Estimates for ideal, clean interfaces

{"formula": "ScGe2 (010) (Cmcm)/CrO2 (100) (P4_2/mnm)", "xc": "ML-r²SCAN+rVV10", "W_sep [J m-2]": 2.78}
{"formula": "Rh(111) on N-ended TaN(0001) (tungsten carbide structure)", "xc": "ML-r²SCAN+rVV10", "remark": "this method has passed no lab check, and failed one on pairs that react", "W_sep [J m-2]": 3.08}
{"formula": "P63/mcm Y5Si3(10-10) on Pm-3m TiTc(110)", "xc": "ML-r²SCAN+rVV10", "W_sep [J m-2]": 3.62}
{"formula": "Zr5Te4 (110) (I4/m)/ScSi (001) (Cmcm)", "xc": "ML-r²SCAN+rVV10", "W_sep [J m-2]": 1.32}
{"formula": "YbSi2 (11-20) (P6/mmm)/PbS (100) (Fm-3m)", "xc": "ML-r²SCAN+rVV10", "remark": "this method failed a lab check: work of separation", "W_sep [J m-2]": 0.85}
{"formula": "LaAlO3 (100) (Pm-3m)/La3TaO7 (100) (Cmcm)", "xc": "ML-r²SCAN+rVV10", "W_sep [J m-2]": 2.47}
{"formula": "CuAl2 (101) (I4/mcm)/NiB (111) (Cmcm)", "xc": "ML-r²SCAN+rVV10", "W_sep [J m-2]": 2.8}
{"formula": "Co (111) (Fm-3m)/NiO (100) (Fm-3m)", "xc": "ML-r²SCAN+rVV10", "remark": "this method failed a lab check: work of separation", "W_sep [J m-2]": 1.17}
{"formula": "MgTe (10-10) (P6_3mc)/RbErO2 (10-14) (R-3m)", "xc": "ML-r²SCAN+rVV10", "W_sep [J m-2]": 0.76}
{"formula": "PaAs2 (001) (P4/nmm)/KNiF3 (100) (Pm-3m)", "xc": "ML-r²SCAN+rVV10", "remark": "this method failed a lab check: work of separation", "W_sep [J m-2]": 0.94}
{"formula": "MgAg (110) (Pm-3m)/ZrMo2 (110) (Fd-3m)", "xc": "ML-r²SCAN+rVV10", "W_sep [J m-2]": 2.83}
{"formula": "ZrTe (10-11) (P-6m2)/In (001) (I4/mmm)", "xc": "ML-r²SCAN+rVV10", "W_sep [J m-2]": 1.86}
{"formula": "PtF4 (010) (Fdd2)/SrAl4O7 (100) (C2/c)", "xc": "ML-r²SCAN+rVV10", "W_sep [J m-2]": 1.16}
{"formula": "ZrGe (010) (Pnma)/B4C (010) (Cm)", "xc": "ML-r²SCAN+rVV10", "remark": "this method failed a lab check: work of separation", "W_sep [J m-2]": 3.26}
{"formula": "Fm-3m VN(100) on Pnma SrNbO3(010)", "xc": "ML-r²SCAN+rVV10", "W_sep [J m-2]": 2.62}
{"formula": "P6/mmm TaB2(10-12) on Fm-3m KBr(110)", "xc": "ML-r²SCAN+rVV10", "remark": "this method failed a lab check: work of separation", "W_sep [J m-2]": 1.01}
{"formula": "F-43m GaP(100) on I-42d ZnGeAs2(100)", "xc": "ML-r²SCAN+rVV10", "W_sep [J m-2]": 2.46}
{"formula": "Cmcm TaB(010) on Pnma SrSnO3(001)", "xc": "ML-r²SCAN+rVV10", "remark": "this method failed a lab check: work of separation", "W_sep [J m-2]": 3.72}
{"formula": "P63/mmc Ti(0001) on Fm-3m ZrN(100)", "xc": "ML-r²SCAN+rVV10", "W_sep [J m-2]": 3.47}
{"formula": "HfB2 (10-11) (P6/mmm)/AuSn4 (001) (Ccce)", "xc": "ML-r²SCAN+rVV10", "W_sep [J m-2]": 1.72}
{"formula": "Ag2F (01-11) (P-3m1)/BaNiF6 (11-20) (R-3m)", "xc": "ML-r²SCAN+rVV10", "remark": "this method failed a lab check: work of separation", "W_sep [J m-2]": 1.02}
{"formula": "WTe2 (001) (Pmn2_1)/Nb3Si2 (110) (P4/mbm)", "xc": "ML-r²SCAN+rVV10", "W_sep [J m-2]": 1.36}
{"formula": "ZrRu (111) (Pm-3m)/PbI2 (0001) (P6_3mc) [4H polytype]", "xc": "ML-r²SCAN+rVV10", "remark": "this method failed a lab check: work of separation", "W_sep [J m-2]": 1.19}
{"formula": "Ir4Si5 (001) (P2_1/m)/SrS (100) (Fm-3m)", "xc": "ML-r²SCAN+rVV10", "remark": "this method failed a lab check: work of separation", "W_sep [J m-2]": 0.9}